Estimates for ideal, clean interfaces

With ML-predicted r2SCAN+rVV10, we obtain for NdGaO3 (110) on top of WS2 (0001) a work of separation of 0.44 J/m².
With ML-predicted r2SCAN+rVV10, we obtain for P63/mmc Hf(10-11) on I4/mcm W5Si3(100) a work of separation of 3.69 J/m².
Calculations on Sn (100)/TiC (001) with ML-predicted r2SCAN+rVV10 (remark: this method has passed no lab check, and failed one on pairs that react) yield a work of separation of 1.23 J/m².
With ML-predicted r2SCAN+rVV10, we obtain for Pm-3m CsBr(110) on Cmc21 BaZnF4(010) a work of separation of 0.57 J/m².
Calculations on Pnnm Pd2B(101) on Fm-3m YB12(110) with ML-predicted r2SCAN+rVV10 yield a work of separation of 2.81 J/m².
With ML-predicted r2SCAN+rVV10, we obtain for ThN (111) on top of SrAg5 (0001) a work of separation of 2.47 J/m².
Calculations on Mo (110) on top of MoP (10-11) with ML-predicted r2SCAN+rVV10 yield a work of separation of 4.75 J/m².
Calculations on ZrSi2 (001) on top of Mg2SiO4 (100) with ML-predicted r2SCAN+rVV10 (remark: this method failed a lab check: work of separation) yield a work of separation of 0.92 J/m².
Calculations on P63/mmc V2AlC(0001) on I-42d CaGeN2(110) with ML-predicted r2SCAN+rVV10 (remark: this method failed a lab check: work of separation) yield a work of separation of 2.99 J/m².
With ML-predicted r2SCAN+rVV10, we obtain for BaCu2Se2 (101) on top of CaMg2Bi2 (0001) a work of separation of 0.74 J/m².
Calculations on Pd20Te7 (01-12) on top of MgAg (110) with ML-predicted r2SCAN+rVV10 yield a work of separation of 2.2 J/m².
Calculations on P-3m1 MgBr2(0001) on R-3m KPrTe2(0001) with ML-predicted r2SCAN+rVV10 yield a work of separation of 0.17 J/m².